* Ti3Ga6Fe2Ru4 (space group No. 42): ML-r²SCAN ε_2^inter(1.25 eV) 30.2
* La6GeP2S3 (space group C2/m): ML-r2SCAN+rVV10 ρλ figure of merit along the worst transport axis 27.8 ×10⁻¹⁶ Ω m²